Machine-learning estimates, not calculations

Compound, System, Theory, Binding energy associated with S_O(0) + Cr_i(-2) → S_O–Cr_i(-2) [eV]
wurtzite BeO, Cr atom at an interstitial site beside a S atom occupying an O site, surrogate HSE06, 1.03